| compound | functional | remark | elastic modulus (E) [GPa] |
|---|---|---|---|
| amorphous cobalt-nickel-boron (64 at.% Co, 7 at.% Ni and 29 at.% B) | ML-r2SCAN | a learned potential made the glass; the modulus is about 15% above a fully relaxed glass's | 195 |
| amorphous antimony-selenium-sulfur (33 at.% Sb, 45 at.% Se and 22 at.% S) | ML-r2SCAN+rVV10 | a learned potential made the glass | 19.8 |
| amorphous Al-Ba-Ti-Si-O (cation ratio Al:Ba:Ti:Si = 56:16:15:13) | ML-r2SCAN+rVV10 | a learned potential made the glass | 89 |
| amorphous Fe54Y33Sr13 oxide | ML-r2SCAN+rVV10 | a learned potential made the glass | 93 |